Sr2CoTaO6 (Pbcn) by ML-r²SCAN+U → mean phonon frequency 334 cm-1
Sr2SiB2O7 (P-42_1m) by ML-r²SCAN → mean phonon frequency 517 cm-1
CrGeSeS3 (C2/m) by ML-r²SCAN+rVV10 → mean phonon frequency 223 cm-1
AlB6PbO (P-31m) by ML-r²SCAN → mean phonon frequency 556 cm-1